Estimates from a network trained on simulations for real and hypothetical materials (not first-principles results)

1. Cs2Ni2W3O12 (space group P213): ML-r²SCAN valence-band hole effective mass 26.2 m_0
2. junction between BaTi<sub>0.25</sub>Hf<sub>0.75</sub>O<sub>3</sub> and SrSnO<sub>3</sub> on Ba<sub>0.5</sub>Pb<sub>0.5</sub>Hf<sub>0.25</sub>Sn<sub>0.75</sub>O<sub>3</sub>(001): an ML model of a dielectric-dependent hybrid with spin–orbit coupling (remark: this method failed a lab check) valence-band offset (BaHf<sub>0.75</sub>Ti<sub>0.25</sub>O<sub>3</sub> minus SrSnO<sub>3</sub>) 0.39 eV
3. monoclinic ThSrCs<sub>2</sub>O<sub>4</sub> (space group P2/m): ML-r²SCAN static dielectric constant ε<sub>0</sub> 19.5
4. monoclinic Nb<sub>3</sub>Ta<sub>5</sub>C<sub>4</sub>(001) (space group Pm): an ML model of the study of adsorption in HSE06+D4 (starting from r2SCAN's structures) Cl adsorption energy (HSE06+D4) -3.03 eV
5. CrGeS (space group P4/nmm): ML-r²SCAN (remark: without LO-TO splitting) highest phonon wavenumber at q = 0 (without LO–TO splitting) 337 1/cm
6. junction between In<sub>0.1875</sub>Al<sub>0.125</sub>Ga<sub>0.6875</sub>Sb and In<sub>0.25</sub>Al<sub>0.75</sub>As<sub>0.4375</sub>Sb<sub>0.5625</sub> on In<sub>0.75</sub>Ga<sub>0.25</sub>Sb(001): ML-HSE06 with spin–orbit coupling (remark: this method failed a lab check) conduction-band offset (In<sub>0.25</sub>Al<sub>0.75</sub>As<sub>0.4375</sub>Sb<sub>0.5625</sub> minus In<sub>0.1875</sub>Al<sub>0.125</sub>Ga<sub>0.6875</sub>Sb) 0.30 eV
7. hexagonal Mo<sub>2</sub>CaC<sub>3</sub> (space group P6<sub>3</sub>/mmc): ML-r²SCAN (remark: without LO-TO splitting) highest phonon wavenumber at q = 0 (without LO–TO splitting) 826 1/cm
8. rhombohedral Be<sub>4</sub>BaSe<sub>5</sub> (space group R3m), beryllium diffusing interstitially, ion charge: 2, path: the easiest: ML-r2SCAN on a learned potential's paths migration barrier E<sub>m</sub> 0.61 eV